Machine-learning estimates, not calculations

Mg(0001) on TaSi2(0001) (C40 structure) by ML-predicted r2SCAN+rVV10 (remark: this method has passed no lab check, and failed one on pairs that react) => separation work 2.2 J m-2
Pnma Sr2Ge(001) on I-42m Cu2ZnGeS4(001) by ML-predicted r2SCAN+rVV10 => ideal work of separation (W_sep) 1.2 J m-2
film of trigonal TiS2(0001) on cubic K2O(111) by ML-predicted r2SCAN+rVV10 => ideal work of separation (W_sep) 0.5 J m-2
film of α-V3S(110) on cubic YPo(100) by ML-predicted r2SCAN+rVV10 => ideal work of separation (W_sep) 1.3 J m-2